Surrogate-model predictions

- tetragonal HfO$_{2}$ (100)/RuSb$_{2}$ (110) junction: estimated r2SCAN+rVV10 work per unit area to separate the interface into two free surfaces 0.8 J/m^2
- Na (110)/Ti$_{5}$Si$_{3}$ (10$\bar{1}$1) junction: estimated r2SCAN+rVV10 work per unit area to separate the interface into two free surfaces 1.1 J/m^2
- La$_{2}$O$_{2}$S (0001)/Pb$_{3}$O$_{4}$ (110) junction: estimated r2SCAN+rVV10 work per unit area to separate the interface into two free surfaces 0.5 J/m^2
- TiH$_{2}$ (112)/Be (0001) junction: estimated r2SCAN+rVV10 work per unit area to separate the interface into two free surfaces 2.4 J/m^2
- MnPt (110)/Ti (10$\bar{1}$1) junction: estimated r2SCAN+rVV10 work per unit area to separate the interface into two free surfaces 4.8 J/m^2
- ZrTe$_{2}$ (0001)/ZrPtGe (101) junction: estimated r2SCAN+rVV10 work per unit area to separate the interface into two free surfaces 1 J/m^2
- Pm-3m TmTl(110) on Pbcn MgTe2O5(001): estimated r2SCAN+rVV10 (remark: this method failed a lab check: work of separation) work per unit area to separate the interface into two free surfaces 2.3 J/m^2
- Fe (110)/Cu$_{2}$CdGeTe$_{4}$ (103) junction: estimated r2SCAN+rVV10 (remark: this method failed a lab check: work of separation) work per unit area to separate the interface into two free surfaces 2.3 J/m^2